The numbers that follow are not calculations or measurements: all are machine-learned estimates of what the specified method would give. Some random noise has been added.

For Au(001) on α-cristobalite-structured SiO2(101) with 10.6 atoms of O per square nanometre between them (remark: not checked against measurements), we find the ML-predicted r2SCAN relaxed work of separation (cost per unit area of detaching the film, with the impurity on the more favourable face) to be about 0.2 J m⁻².
Next is a vacancy–Pt defect pair (VZn–PtZn) in zinc-blende ZnSe (F-43m), where ML-predicted HSE06 puts the binding energy (positive if they attract) (between neutral defects) at 2.14 eV.
Property: association energy for neutral pair from neutral constituents (positive if bound); system: the Ag-Bi pair (Ag_i–Bi_O) in ferroelectric orthorhombic HfO2; ML-predicted HSE06 value: 3.8 eV.
With the ML-predicted r²SCAN+rVV10 functional, the work of separation for the Pd(111)/MoO2(-101) interface with 7.4 atoms of N per square nanometre (remark: this method has passed no lab check, and failed one on pairs that react) works out to 1.3 J m⁻².
Estimated relaxed work of separation (cost per unit area of detaching the film, with the impurity on the more favourable face) for Ir(001) on RuO2(110) with 1.0e15 Ti atoms per square centimetre where the two meet (remark: this method has passed no lab check, and failed one on pairs that react) (ML-predicted r²SCAN+rVV10): 4.67 J m⁻².
The ML-predicted HSE06 data give the pairing energy (neutral pair from neutral constituents, energy released on pairing) for the arsenic–nitrogen complex (As_S–N_S) in cubic zinc(II) sulfide as 1.0 eV.
Here the work of separation (relaxed separated slabs minus the joined interface, per unit area, with the impurity on its preferred side) for In(101)/TiO2-terminated SrTiO3(001) with a sheet density of 6.6e14 Zr atoms per cm² between film and substrate (remark: this method failed a lab check: a work of adhesion's change between two substrates) is given by ML-predicted r²SCAN+rVV10 as 2.73 J m⁻².
Using ML-predicted HSE06, we find that the E_b (neutral defects, > 0 is attractive) for a Cr_i-As_Si pair in diamond cubic silicon (Fd-3m, cubic) is 0.6 eV.
For a system consisting of Er3Si5 (AlB2 type with ordered vacancies) on Si(110) with one H atom in an interstitial position at the interface (remark: an idealized interface), the ML-predicted r2SCAN segregation energy per dopant atom is about -1.8 eV.
As for diamond cubic elemental silicon containing an extra Hf atom between lattice sites attached to a vacancy decorated with four S on adjacent substitutional sites, the interstitial trapping energy (energy before capture minus energy after, neutral charge states throughout) with ML-predicted HSE06 comes out at about 1.99 eV.
ML-predicted HSE06 | In-site vanadium paired with interstitial Mn in zinc blende InP | pair binding energy (neutral defects, positive if bound) | 2.13 eV
The predicted relaxed work of separation (impurity left on the energetically preferred surface) for Cu(111) in contact with α-cristobalite-structured SiO2(101) across an interface containing an amount of S equivalent to 0.56 ML (remark: not checked against measurements), using ML-predicted r2SCAN, is 0.1 J m⁻².
System: cadmium at the zinc position paired with bromine at the selenium position in cubic ZnSe; functional: ML-predicted HSE06; E$_b$ (isolated defects minus complex) for neutral pair from neutral constituents: 0.3 eV.
